Estimated by a model fitted to DFT

Crystal & Space group & Case & Functional & Result \\
\hline
beta-silicon nitride & - & C dopant on a N site neighboring a Mn interstitial & ML-HSE06 & association energy (Fermi level at the valence band maximum, energy cost of separating the pair) 0.43 eV \\
cubic diamond (carbon) & - & As at a substitutional site neighboring Se at a substitutional site & ML-estimated HSE06 & association energy (neutral defects, energy cost of separating the pair) 1.46 eV \\
zinc-blende InP & F-43m & P on In's site next to interstitial Fe & ML-HSE06 & association energy (neutral defects, energy cost of separating the pair) 0.88 eV \\
GaAs (gallium arsenide) & - & In dopant on a Ga site neighboring a Sn dopant on a Ga site & surrogate HSE06 & association energy (neutral defects, energy cost of separating the pair) -0.02 eV \\